Estimates from a network trained on simulations for possibly hypothetical materials (not simulated directly)

With ML-r2SCAN+rVV10 with HSE06 band edges, we obtain for SnSe2 monolayer supported on Mo(111) (remark: this method failed a lab check) an electron injection barrier of 0.34 eV.

With ML-r2SCAN+rVV10 with HSE06 band edges, we obtain for SnSe2 monolayer supported on ZrSiSe (remark: this method failed a lab check) an electron injection barrier of 0.21 eV.

With ML-r2SCAN+rVV10 with HSE06 band edges, we obtain for GeS monolayer supported on Pt3Sn(111) (remark: this method failed a lab check) an electron injection barrier of 1.18 eV.

With ML-r2SCAN+rVV10 with HSE06 band edges, we obtain for monolayer SnS2 on V(110) (remark: this method failed a lab check) an electron injection barrier of 1.04 eV.